formula, symmetry, system, functional, remark, result
Al₂Nb₃ScSr₆O₁₈, C2, "(401̄)-oriented surface, from the bulk band edges", ML-HSE06, -, E_vac − E_VBM 6.7 eV
ZnAuF₇ (zinc gold fluoride), Imma, -, ML-r2SCAN+rVV10, -, shear elastic modulus 14 GPa
Mg3Fe4Mo6O24, P-1, "(001) surface, from the bulk band edges", ML-r2SCAN+U, -, E_vac − E_VBM 5.5 eV
ScB₂/Si(001), -, -, ML-r2SCAN with HSE06 band edges, this method failed a lab check, electron Schottky barrier 0.3 eV
H-phase Ti₂AlN(0001)/mullite-type Bi₂Al₄O₉(010), -, -, ML-r2SCAN+rVV10 with HSE06 band edges, this method failed a lab check, electron Schottky barrier 1.0 eV
Ag₃Ce₂Ac₃H₄Se₇, P1, -, ML-r2SCANh, -, electronic contribution to the dielectric constant 6.5
In0.25Ga0.75As0.3125P0.6875/In0.6875Al0.25Ga0.0625As on GaAs(001), -, -, ML-HSE06 with spin–orbit coupling, this method failed a lab check, conduction-band offset (In₀.₆₈₇₅Al₀.₂₅Ga₀.₀₆₂₅As minus In₀.₂₅Ga₀.₇₅As₀.₃₁₂₅P₀.₆₈₇₅) -0.4 eV
Ca3LaSi4, Pca21, -, ML-r²SCAN, -, estimated bandgap energy 0.0 eV
Ir₂Co₂Al₃Mn₂Li, P4/mbm, (110)-oriented surface, ML-PBEsol, -, workfunction 4.2 eV
InₓGa₁₋ₓAs (x = 0.1875)/In₀.₁₈₇₅Al₀.₈₁₂₅As₀.₅₆₂₅Sb₀.₄₃₇₅ heterojunction (substrate: InAs(110)), -, -, ML-HSE06 with spin–orbit coupling, this method failed a lab check, conduction-band offset (In₀.₁₈₇₅Al₀.₈₁₂₅As₀.₅₆₂₅Sb₀.₄₃₇₅ minus In₀.₁₈₇₅Ga₀.₈₁₂₅As) 1.2 eV
Ni-Ga compound Ni₃Ga₇, Im3̄m, -, ML-r²SCAN, -, ρ(300 K) 14 μΩ-cm
ZrGe2 on SiGe(110), -, -, ML-r²SCAN, -, interface energy 1.1 J/m²
CuCrTiS₄ (copper chromium titanium sulfide), Pnma, -, ML-HSEsol, -, E_f -1.1 eV atom⁻¹
"bct In(101) on a rhombohedral KTbS₂(0001) substrate, coincidence cell 3", -, -, ML-r2SCAN+rVV10, this method failed a lab check, work of interfacial separation 0.3 J/m²
CrSi2-type NbGe₂(101̄0)/monoclinic Ca₃V₂O₈(112̄), -, -, ML-r2SCAN+rVV10 with HSE06 band edges, this method failed a lab check, electron Schottky barrier 0.7 eV
SnInAlTe₄ (tin indium aluminum telluride), I4̄, -, ML-r²SCAN, -, r2SCAN electronic dielectric constant 10
Si₁₋ₓGeₓ (x = 0.625)/Si₁₋ₓGeₓ (x = 0.875) heterojunction (substrate: Si₀.₅Ge₀.₅(110)), -, -, ML-HSE06 with spin–orbit coupling, this method failed a lab check, valence-band offset (Si₀.₃₇₅Ge₀.₆₂₅ minus Si₀.₁₂₅Ge₀.₈₇₅) -0.3 eV
LaNi₄Ge (lanthanum nickel germanide), Cmmm, "neutral point defect V_Ge, Ge-rich", ML-r²SCAN, -, E_f 2.7 eV
amorphous Se61Al29Sc10 oxynitride with 24% N, -, -, ML-r²SCAN, a learned potential made the glass, formation energy per atom -1.8 eV atom⁻¹
AgV₃S₆O₂, Cm, -, ML-r2SCAN+rVV10, -, E_f -1.2 eV atom⁻¹
amorphous zinc scandium gallium oxide (Zn₀.₅₅Sc₀.₃₄Ga₀.₁₁O₁.₂₂₅), -, -, ML-r2SCAN+rVV10, a learned potential made the glass, formation energy per atom -2.4 eV atom⁻¹
SrAlO₄B, Pccn, -, ML-r²SCAN, -, electronic contribution to the dielectric constant 2.6
1T-TaS₂ contact to 1L-MoS₂, -, -, ML-r2SCAN+rVV10 with HSE06 band edges, this method failed a lab check, electron Schottky barrier 1.1 eV
Cd0.125Zn0.875O/AlN on GaN(0001), -, -, ML-HSE06 with spin–orbit coupling, this method failed a lab check, conduction-band offset (AlN minus Cd₀.₁₂₅Zn₀.₈₇₅O) 1.7 eV